Estimated by a model fitted to DFT

Formula & Theory & Remark & W$_{sep}$ [J/m^2] \\
\hline
film of orthorhombic TiSi(110) on rock-salt LiI(110) & ML-predicted r²SCAN+rVV10 & this method failed a lab check: work of separation & 0.48 \\
film of hexagonal MoSe$_{2}$(0001) on rhombohedral CaSnF$_{6}$(01$\bar{1}$2) & ML-predicted r²SCAN+rVV10 & - & 0.15 \\
film of cubic PbTe(100) on chalcopyrite AgGaTe$_{2}$(110) & ML-predicted r²SCAN+rVV10 & - & 0.43 \\
film of bcc Ta(110) on orthorhombic BaBr$_{2}$(001) & ML-predicted r²SCAN+rVV10 & this method failed a lab check: work of separation & 0.69 \\
film of tetragonal TiAl(101) on fcc Ni(110) & ML-predicted r²SCAN+rVV10 & - & 4.94 \\
film of cubic NbC(100) on orthorhombic BaH$_{2}$(001) & ML-predicted r²SCAN+rVV10 & this method failed a lab check: work of separation & 0.71 \\
film of orthorhombic SrSn(111) on cubic RuAl(100) & ML-predicted r²SCAN+rVV10 & - & 3.19 \\
film of α-Ti$_{3}$SiC$_{2}$(10$\bar{1}$2) on tetragonal ZnF$_{2}$(100) & ML-predicted r²SCAN+rVV10 & this method failed a lab check: work of separation & 2.13 \\
P63/mmc AuSn(10-10) on I4/mmm Mn3Ga(001) & ML-predicted r²SCAN+rVV10 & - & 2.38 \\
P-4m2 HgCdTe2(100) [zincblende (110)] on Fm-3m CsH(100) & ML-predicted r²SCAN+rVV10 & - & 0.25 \\
film of fcc Cu(100) on monoclinic Y$_{2}$Si$_{2}$O$_{7}$(010) & ML-predicted r²SCAN+rVV10 & this method failed a lab check: work of separation & 1 \\
Al(111)/Mo$_{2}$C(111) (ζ-Fe2N structure) stack & ML-predicted r²SCAN+rVV10 & this method has passed no lab check, and failed one on pairs that react & 3.28 \\
P21/m ZrTe3(001) on Pnma SrRuO3(010) & ML-predicted r²SCAN+rVV10 & - & 0.94 \\
film of orthorhombic Rb$_{2}$S$_{3}$(110) on monoclinic PbTi$_{3}$O$_{7}$(001) & ML-predicted r²SCAN+rVV10 & - & 0.71 \\
Pmmn RuB2(100) on Pm-3m NiAl(110) & ML-predicted r²SCAN+rVV10 & - & 3.67 \\
Cmcm ScSi(111) on I4/mmm TaNi2(001) & ML-predicted r²SCAN+rVV10 & - & 3.76 \\